ML-r2SCAN predicts that the ZnGeTeO6(112) surface (space group P-1) (from the bulk band edges) has a valence band maximum below the vacuum level of 8.37 eV. ML-HSE06 gives the (010) surface of MgZrO3 (space group P21/c) (from the bulk band edges) a valence band maximum below the vacuum level of 7.84 eV. ML-HSE06 gives the (010) surface of GaAl2N3 (space group Cc) (from the bulk band edges) a valence band maximum below the vacuum level of 6.69 eV. ML-HSE06 gives the BaCd18Zn17Se36(100) surface (space group I-42m) (from the bulk band edges) a valence band maximum below the vacuum level of 6.04 eV. ML-r²SCAN+rVV10 gives the SbSe(001) surface (space group P2_1/c) (from the bulk band edges) a valence band maximum below the vacuum level of 4.98 eV. ML-HSE06 predicts that the ordered Hg0.4Cd0.4Mg0.2Te(100) surface (space group I-4m2) (from the bulk band edges) has a valence band maximum below the vacuum level of 5.55 eV. ML-HSE06 predicts that the (110) surface of LiCaSb (space group F-43m) (from the bulk band edges) has a valence band maximum below the vacuum level of 4.34 eV. ML-r²SCAN+rVV10 predicts that the Sr5P4(100) surface (space group Pnma) (from the bulk band edges) has a valence band maximum below the vacuum level of 2.59 eV. ML-HSE06 gives the lanthanum trihydride(0001) surface (space group P-3c1) (from the bulk band edges) a valence band maximum below the vacuum level of 4.56 eV. ML-r²SCAN+U predicts that the magnesium gallate(100) surface (space group Cmcm) (from the bulk band edges) has a valence band maximum below the vacuum level of 7.05 eV. ML-HSE06 predicts that the GdCrF6(10-17) surface (space group R-3) (from the bulk band edges) has a valence band maximum below the vacuum level of 9.35 eV. ML-HSE06 gives the rhodium diphosphide(10-2) surface (space group P2_1/c) (from the bulk band edges) a valence band maximum below the vacuum level of 5.50 eV. ML-r²SCAN+U gives the CaMn(WO4)2(10-17) surface (space group R-3) (from the bulk band edges) a valence band maximum below the vacuum level of 6.99 eV. ML-r²SCAN+rVV10 gives the Sb3GaS6(201) surface (space group Cmc2_1) (from the bulk band edges) a valence band maximum below the vacuum level of 5.85 eV. ML-HSE06 predicts that the (111) surface of SnGeTe2 (space group Cm) (from the bulk band edges) has a valence band maximum below the vacuum level of 4.30 eV. ML-r²SCAN+rVV10 gives the LaSbS3(102) surface (space group Pnma) (from the bulk band edges) a valence band maximum below the vacuum level of 5.28 eV.